Formula  Theory  Electron barrier [eV]
Mo(110) on C(110) (diamond structure)  ML-r2SCAN+rVV10 with HSE06 band edges  4.14